README: all listed values are machine-learned estimates of what the stated method would give and should not be cited as calculations or measurements. Some random noise has been added.

ML-r2SCAN+rVV10 relaxed film-substrate work of separation for the Cu(111)-on-orthorhombic perovskite-type LaScO3(100) interface carrying H at a coverage of 0.33 ML (remark: this method failed a lab check: a work of adhesion's change between two substrates): about 1.20 J/m2.
Evaluating the work of separation for Cu(111) bonded to BaO-ended BaZrO3(001) (cubic perovskite structure) with H at 13.3 atoms per nm² in between (remark: this method failed a lab check: a work of adhesion's change between two substrates) with ML-r2SCAN+rVV10 gives about 0.8 J/m².
Estimated separation energy per unit area (after relaxation, impurity kept on the side that minimizes the energy) for Au(001) bonded to rhenium diboride-type ReB2(10-10) with N impurities at 3.1e14 cm⁻² in between (remark: this method has passed no lab check, and failed one on pairs that react) (ML-r2SCAN+rVV10): 2.9 J/m2.
Within ML-r2SCAN, the relaxed adhesion energy (work per area to split the interface, minimized over which surface keeps the impurity) for W(110) deposited over 8.3 atoms of F per square nanometre on IrO2(100) (rutile structure) (remark: not checked against measurements) comes to 2.04 J/m².
System: the Al3Sc(111)/NbB(010) (CrB structure) junction incorporating 1.1e15 atoms/cm² of B (remark: this method has passed no lab check, and failed one on pairs that react); functional: ML-r2SCAN+rVV10; relaxed separation work (lower of the values for leaving the impurity on the film or on the substrate): 4.28 J/m2.
For the interfacial work of separation (both surfaces relaxed, impurity retained by the one that binds it more strongly) of Pd(111) on IrO2(101) (rutile structure) with 4.1 atoms/nm² of N between them (remark: not checked against measurements), ML-r2SCAN yields about 1.5 J/m2.
In the ML-r2SCAN+rVV10 description of the interface between Cu3Au(111) and tetragonal zirconia-type ZrO2(101) containing 4.4 atoms of Cl per square nanometre (remark: this method failed a lab check: a work of adhesion's change between two substrates), the relaxed adhesion energy (work per area to split the interface, minimized over which surface keeps the impurity) is 0.5 J/m².
